PdBi2 contact to single-layer phosphorene by ML-r²SCAN+rVV10 → work of separation without relaxation 0.42 J/m^2